Rough figures, taken from calculations and perturbed at random.

If you need the segregation energy at the deepest site for Cu alloyed with Re (T = 650 K), approximate r2SCAN meta-GGA gives about -0.4 eV.
Q: What is the approximate r2SCAN meta-GGA segregation energy at the deepest site for Cu alloyed with H (T = 850 K)? A: -0.40 eV.
As for Ta alloyed with Zr (T = 700 K), the segregation energy at the deepest site with approximate r2SCAN meta-GGA comes out at -0.9 eV.
Approximate r2SCAN meta-GGA predicts the segregation energy at the deepest site for Be in W at 800 K to be -2.9 eV.
The predicted segregation energy at the deepest site for the Bi impurity in HCP Co at T = 600 K, using approximate r2SCAN meta-GGA, is -0.58 eV.
Turning to Bi in Ag at 500 K, the approximate r2SCAN meta-GGA segregation energy at the deepest site amounts to -0.4 eV.
Approximate r2SCAN meta-GGA segregation energy at the deepest site for Pd alloyed with W (T = 600 K): about -0.8 eV.
